Values estimated by a neural network (not simulated directly)

ML-r²SCAN+rVV10 with HSE06 band edges predicts that Cl(S) in tetragonal TiBa3S5 [I4/mcm, tetragonal] (at the allowed chemical potentials that minimize its formation energy) (remark: further charges may be stable) has a formation energy ΔEf with the Fermi level at the center of the bandgap of -0.35 eV.
ML-r²SCAN gives tetragonal Pd2SiGa [P4/mmm, tetragonal] an unscreened plasma frequency of 6.63 eV.
ML-r²SCAN gives amorphous SiO2/HfO2 with an oxide layer of 50% Sn and 50% Te (remark: a learned potential made the glass; this method failed a lab check; the HfO2 is largely crystalline) a change in threshold voltage of -0.415 V.
ML-r²SCAN+rVV10 predicts that amorphous Si92C8 oxide (remark: a learned potential made the glass) has a Young's modulus of 63 GPa.
ML-r²SCAN+rVV10 gives amorphous Ta45Ti34Pb21 oxide (remark: a learned potential made the glass) a density (d) of 6.85 g/cm³.
ML-G0W0 with spin-orbit coupling gives tetragonal HgMg2TeS2 [I-42d, tetragonal] an estimated VBM–CBM gap of 2.44 eV.
ML-HSE gives Cu on Cd's site in Cu2CdSnSe4 [I-4] (remark: further charges may be stable) a (0/1-) defect level above the top of the valence band of 0.10 eV.
ML-r²SCAN+rVV10 predicts that trigonal Rb3I2Cl [P-3m1, trigonal] has an estimated VBM–CBM gap of 4.39 eV.
ML-r²SCAN+rVV10 predicts that the (001) surface of orthorhombic caesium tungstate (Cs2WO4) [Pnma, orthorhombic] has an ionization potential of 5.82 eV.
ML-r²SCAN gives the (001) surface of orthorhombic GaFeGe2 [Cmcm, orthorhombic] a specific surface energy of 0.88 J/m2.
ML-HSE gives BaAl2Se4 [Cccm] an estimated VBM–CBM gap of 3.93 eV.
ML-r²SCAN+rVV10 gives the cubic Na(100)/cubic LaBi(100) interface (remark: this method failed a lab check) a separation work of 0.58 J/m2.
ML-r²SCAN+rVV10 predicts that monoclinic Co9Ca4B3O22 [Cm, monoclinic] has a static relative permittivity of 10.5.
ML-r²SCAN predicts that the a-SiO2/a-HfO2 interface with Po–Sm oxide interlayer (cation ratio 50:50) (remark: a learned potential made the glass; this method failed a lab check; the HfO2 is largely crystalline) has a change in threshold voltage of -0.759 V.
ML-GGA-PBEsol gives cubic Mo2VTi [F-43m, cubic] a modulus of rigidity of 42.6 GPa.
ML-DD-RSH-CAM gives Ti on In's site in InAl2As3 [Cc] (remark: further charges may be stable) a (0/1-) defect level above the top of the valence band of 1.54 eV.
ML-HSE predicts that rhombohedral Li4Sb3NbO12 [R3, rhombohedral] has a static relative permittivity of 18.3.
ML-r²SCAN+rVV10 gives the monoclinic LaVO4(010)/orthorhombic ZnGeN2(100) interface (remark: this method failed a lab check) a separation work of 1.30 J/m2.
ML-r²SCAN gives ScZn2Si2 [C2/m] a modulus of rigidity of 42.5 GPa.
ML-r²SCAN+rVV10 predicts that Hf(0001) on a ZrSiO4(101) substrate (remark: this method failed a lab check) has an ideal work of separation (W_sep) of 2.06 J/m2.
ML-HSE predicts that RbYS2 [R-3m] has an ion-clamped dielectric constant of 4.29.
ML-r²SCAN+rVV10 gives amorphous (HfO2)0.678(La2O3)0.111(ZrO2)0.211 (remark: a learned potential made the glass) a Young's modulus of 128 GPa.
ML-r²SCAN+rVV10 with HSE06 band edges gives a tetragonal IrO2(110)/trigonal La2O2Se(01-11) Schottky contact (remark: this method failed a lab check) a φBn of 2.46 eV.
ML-r²SCAN+rVV10 predicts that the orthorhombic GeSe(001)/cubic InP(110) interface (remark: this method failed a lab check) has a separation work of 0.52 J/m2.